# Predictions of a model fitted to DFT for real and hypothetical materials (not first-principles results)

Calculations on non-crystalline B₀.₆Ti₀.₂₂Al₀.₁₁Lu₀.₀₇O₁.₆₁ with ML-r2SCAN meta-GGA (remark: a learned potential made the glass) yield a static relative permittivity εr of 7.9.